Within ML-r²SCAN, Ba3Ir in contact with Al2O3 (remark: a learned potential made the glass) is found to have a rigid work of separation of 2.05 J m⁻².
tetragonal intermetallic EuGa (No. 123) was studied in ML-r²SCAN, where its plasma energy equals 3.74 eV.
Co–Si–B glass (52 at.% Co, 9 at.% Si and 39 at.% B) was studied in ML-r²SCAN (remark: a learned potential made the glass), where its ΔE_form equals -0.09 eV atom⁻¹.
SiGeTaOx glass (Si:Ge:Ta = 56:29:15) was studied in ML-r²SCAN (remark: a learned potential made the glass), where its static relative permittivity equals 5.50.
Within ML-DD-r2SCANH with spin-orbit coupling, orthorhombic Al14Zn3Si2As18Se3 (No. 55) is found to have a predicted bandgap energy of 1.64 eV.
Within ML-r2SCAN+rVV10, scheelite-structured SrMoO4(112) covered by Co(0001) (remark: this method failed a lab check) is found to have a W_sep of 0.88 J m⁻².
Within ML-r2SCAN+rVV10 with HSE06 band edges, the Ni_Sb defect in trigonal Ba5Ca4Sc2Sb4P4 (No. 164) (in the growth that favours it most) (remark: further charges may be stable) is found to have a formation energy with the Fermi level at midgap of 2.43 eV.
Within ML-r²SCAN, YNb2O5N (P21/c) (remark: without LO-TO splitting) is found to have a highest Γ-point phonon frequency of 876 cm⁻¹.